Learned estimates of DFT results for known or invented materials (not first-principles results):

Ca2Ti3O8 [C2/m, #12], Nb replacing Ti
functional: ML-r²SCAN with HSE06 band edges
remark: further charges may be stable
transition level above valence band (+1/0): 3.7 eV

In0.56Ga0.34Sn0.1O1.55 glass
functional: ML-r²SCAN+rVV10
remark: a learned potential made the glass
formation energy: -1.9 eV/atom

ordered Na2Si0.5Ge0.5N2 [Pbcm, #57]
functional: ML-r2SCAN meta-GGA
hole mass: 4 m_e

YNiSe2 [P4/mbm]
functional: ML-r2SCAN meta-GGA
plasma frequency: 2.1 eV

Y5V2O12 [P-1]
functional: ML-r²SCAN+U and HSE06
electronic permittivity: 4.4

Ru (10-10)–single-layer GaTe interface
functional: ML-r²SCAN+rVV10 with HSE06 band edges
remark: this method failed a lab check
electron barrier: 0.8 eV

Pm-3m SrMg(110) on I-42d CdSnAs2(110)
functional: ML-r²SCAN+rVV10
remark: this method failed a lab check
work of separation: 1.7 J/m²

Cmcm ZrSi2(010) on C2/c Nb2O5(100)
functional: ML-r²SCAN+rVV10 with HSE06 band edges
remark: this method failed a lab check
electron barrier: 0.3 eV

Sr2CaH6 [Pnma, #62]
functional: ML-r2SCAN meta-GGA
hole mass: 1.7 m_e

Sc5SbS5 [C2/m, #12]
functional: ML-GGA-PBEsol
phonon-limited resistivity at 300 K: 30 μΩ cm

interface of GaSb0.375As0.625 with Hg0.5625Zn0.4375S0.1875Se0.625Te0.1875 on InP(001)
functional: ML-HSE06 with spin–orbit coupling
remark: this method failed a lab check
hole barrier from the first layer into the second: 0.6 eV

amorphous Ta45Si32Zr23 oxide
functional: ML-r²SCAN+rVV10
remark: a learned potential made the glass
Young's modulus: 84 GPa